ZrS(SeS<sub>3</sub>) (space group Pnma)
functional: ML-r2SCAN
static dielectric constant: 11.9

SiTeSe<sub>3</sub> (space group R3m)
functional: ML-r2SCAN and r2SCAN+rVV10
static dielectric constant: 52.0

Sc<sub>2</sub>TeS<sub>4</sub> (space group I4/m)
functional: ML-r2SCAN and r2SCAN+rVV10
static dielectric constant: 22.1

Li4ScSbO6 (space group I4/m)
functional: ML-r2SCAN+U and HSE06
static dielectric constant: 18.3

LaAgTe<sub>2</sub> (space group P-42<sub>1</sub>m)
functional: ML-r2SCAN and r2SCAN+rVV10
static dielectric constant: 17.0

Ag<sub>2</sub>Sc<sub>2</sub>SiS<sub>6</sub> (space group P-31m)
functional: ML-r2SCAN
static dielectric constant: 20.0

Rb<sub>2</sub>SiF<sub>6</sub> (space group Fm-3m)
functional: ML-r2SCAN
static dielectric constant: 4.56

CaHfF<sub>6</sub> (space group P2<sub>1</sub>/c)
functional: ML-r2SCAN
static dielectric constant: 5.74

BaMgBe2F8 (space group C2/m)
functional: ML-r2SCAN
static dielectric constant: 7.0

MgCuV2O7 (space group P-1)
functional: ML-r2SCAN+U, with HSE06's ε∞
static dielectric constant: 9.8

Ti2PdNiSb2 (space group R3m)
functional: ML-r2SCAN
static dielectric constant: 27.7

CdSi<sub>2</sub>P<sub>6</sub>Rh<sub>2</sub>Se<sub>23</sub>O<sub>4</sub> (space group P1)
functional: ML-r2SCAN and HSE06
static dielectric constant: 7.7

H<sub>4</sub>Al<sub>4</sub>Ti<sub>2</sub>Nb<sub>4</sub>WO<sub>25</sub> (space group P1)
functional: ML-r2SCAN
static dielectric constant: 19.2

YCrRuWO<sub>8</sub> (space group P1)
functional: ML-r2SCAN+U and HSE06
static dielectric constant: 21.1

Mg<sub>2</sub>Zn<sub>2</sub>Fe<sub>7</sub>P<sub>8</sub>O<sub>32</sub> (space group Cc)
functional: ML-r2SCAN
static dielectric constant: 9.5

Na<sub>4</sub>Gd<sub>2</sub>Tl<sub>2</sub>SnCl<sub>14</sub> (space group R-3)
functional: ML-r2SCAN
static dielectric constant: 11.0